Calculated results with some random noise added

formula & system & method & energy of the +3/+2 transition below the conduction band bottom [eV] \\
\hline
baddeleyite-type HfO2 & F_O-V_O complex & approximate HSE06 & 2.45 \\